| crystal | symmetry | functional | resistivity times mean free path along best axis [×10⁻¹⁶ Ω m²] |
|---|---|---|---|
| La$_{2}$MnIn$_{8}$ | P4/mmm | ML-r2SCAN | 20.3 |
| ScRu$_{3}$Si$_{2}$ | P6/mmm | ML-r2SCAN | 5.70 |
| Rh$_{5}$PdSb$_{6}$ | Cmmm | ML-r2SCAN | 12.9 |
| AgAu$_{5}$Zn$_{2}$ | Immm | ML-r2SCAN | 9.8 |
| O2GaZn3 | P-3m1 | ML-r2SCAN | 19.5 |
| CeMgAl | P$\bar{6}$2m | ML-r2SCAN | 77 |
| Ru₁₅CuB₂₄ | P3m1, No. 156 | ML-r2SCAN | 14.3 |
| Pt$_{2}$Ni$_{5}$Au$_{5}$ | C2/m | ML-r2SCAN | 10.5 |